Estimates, from a fitted model

Columns: ML-estimated fundamental band gap [electron volts]; ML-estimated formation enthalpy [eV/atom]; ML-estimated total thermal conductivity [W/(m K)]; ML-estimated modulus of rigidity [gigapascals]
CuBi6S8I4 (P-1): 0.99, -0.39, 0.63, 15
Cs4Cd0.02Hg0.98S4HO0.5: 2.27, -0.99, 0.397, 6.9
BeTlSb (Pnma): 0.47, 0.03, 3.45, 21
Cs2Si3Bi2S10: 2.13, -0.86, 0.60, 13
MgCd4S5: 2.86, -0.95, 4.75, 17
Mg0.4Be0.6H2: 5.78, -0.12, 9.2, 26
AlP0.37Sb0.63: 1.71, -0.43, 17.1, 37
CsYSnS3: 2.21, -1.56, 0.72, 18
Rb2Mo3SeO12: 3.08, -1.89, 1.29, 18
BiI0.8Cl0.2O: 1.77, -1.05, 0.90, 21
Co2MgPdCO3: 1.36, -1.27, 9.5, 53
Li0.27Cu1.73ZnSnS4: 1.49, -0.65, 2.87, 28
ZnI0.02O0.98: 3.26, -1.80, 23.1, 43
Co0.99Zn0.01Cr2O4: 2.81, -2.13, 8.8, 80
Ag4IrO4: 0.92, -0.43, 1.33, 17
TbCuTeO: 2.15, -2.00, 2.07, 32
Li3MgMnN3: 1.27, -0.72, 5.7, 62
Na0.16Li0.55AlAg0.24Te2: 2.26, -0.73, 1.17, 14
Mn0.5La3.5Ge3S6O6: 2.95, -2.26, 2.05, 32
Nb3OBr7: 0.91, -1.37, 1.40, 17
Ni2YTaO6: 3.08, -2.59, 3.93, 90
Ga1.95Cu0.1Se2.9: 2.01, -0.79, 2.14, 22
La3Y5O12: 5.43, -3.86, 3.78, 60
NaNbS2O7: 3.52, -1.94, 2.00, 21